{"compound": "Ge2P6Au5", "space_group": "Pna2_1, No. 33", "method": "ML-DFT-HSE06", "high-frequency dielectric constant ε∞": 15.4}
{"compound": "RbDyS2", "space_group": "R-3m, No. 166", "method": "ML-DFT-HSE06", "high-frequency dielectric constant ε∞": 4.35}
{"compound": "CsLaHgS3", "space_group": "Cmcm, No. 63", "method": "ML-DFT-HSE06", "high-frequency dielectric constant ε∞": 4.66}
{"compound": "AuCoF6", "space_group": "R-3, No. 148", "method": "ML-DFT-HSE06", "high-frequency dielectric constant ε∞": 3.78}